None of the values below was calculated or measured; each is a machine-learned estimate of what the named method would yield. Some random noise has been added.

For one Cl atom in place of a host As atom and a single B interstitial in adjacent positions in the zinc-blende GaAs lattice, the pair binding energy (neutral charge states, negative if unbound) expected from estimated HSE06 is 1.6 eV.
For the incremental binding energy (separate cluster and interstitial minus the combined complex, all neutral) for the defect in germanium made by adding one Hf atom in an interstitial position to a vacancy with one Se on neighbouring lattice sites, the estimated HSE06 value is about 3.0 eV.
We consider an interstitial Na atom at the interface between Pt2Si and Si(110) (remark: an idealized interface), for which the estimated r2SCAN bulk-to-interface transfer energy (dopant energy at the best interface site minus that in the semiconductor) is about -1.1 eV.
Density functional theory with estimated HSE06 puts the pair stabilization energy (energy saved by combining two neutral defects into a neutral complex) for an interstitial Fe atom immediately neighbouring an extra vanadium atom between lattice sites in bixbyite Sc2O3 at about 0.2 eV.
Question: For the O monovacancy as a nearest neighbour of a single O vacancy in rutile TiO2, what is the defect-pair binding energy (all species neutral, positive for attraction) in estimated HSE06? Answer: -0.9 eV.
For reference, the estimated r2SCAN relaxed separation work (lower of the values for leaving the impurity on the film or on the substrate) for an interface holding C at a coverage of 0.21 ML between Cu(111) and LiTaO3(10-10) (lithium niobate structure) (remark: not checked against measurements) is 0.59 J/m2.
If estimated r2SCAN+rVV10 is used for CuPd(110) bonded to YF3(001) (β-YF3 structure) with an amount of Mg equivalent to 0.57 ML in between (remark: this method failed a lab check: a work of adhesion's change between two substrates), the resulting relaxed interfacial work of separation is 1.0 J/m2.
What does estimated HSE06 give for the pair binding energy (energy of the isolated neutral defects minus that of the neutral pair) of one Sb atom in place of a host Ge atom directly beside the Sc interstitial in SiGe, ordered as zinc blende (the real alloy is random)? about 0.4 eV.
